Crystal & Space group & Theory & Hole effective mass [m₀] \\
\hline
TlBaBiWO6 & R3 & ML-r²SCAN & 0.88 \\